Estimated by a model fitted to DFT

4H-SiC, Cl on the C site beside a Bi atom occupying a Si site
functional: surrogate HSE06
binding energy (positive if they attract) (between neutral defects): 1.94 eV

HfO2 [Pca21], Pd interstitial carrying total charge 0, polar orthorhombic
functional: ML-HSE06
migration energy: 1.21 eV

α-Al2O3 [R-3c], 1NN complex of a single Y atom replacing Al with the S_O substitutional defect
functional: estimated HSE06
binding energy (positive if they attract) (S_O(0) + Y_Al(0) → S_O–Y_Al(0)): 0.15 eV